Output of a DFT surrogate for real and hypothetical materials:

[ML-r2SCAN with HSE06 band edges] silicon(110)/TiGa3 interface (remark: this method failed a lab check): Schottky barrier Φn = 0.44 eV